At the ML-HSE level, the point defect V_Cs in BiKCs₂ (P6₃/mmc) (remark: further charges may be stable) shows an E(+/0) - E_VBM of 0.1 eV.

According to ML-HSE, the point defect Sc_Sn in SnGeO₄ (I4₁md) (remark: further charges may be stable) has an E(+/0) - E_VBM of 0.1 eV.